# Surrogate-model predictions for possibly hypothetical materials

The S_F defect in rhombohedral zinc hexafluorostannate (ZnSnF6) (R-3) was studied in ML-HSE06 hybrid DFT (remark: further charges may be stable), where its donor level (1+/0) above E_v equals 2.99 eV.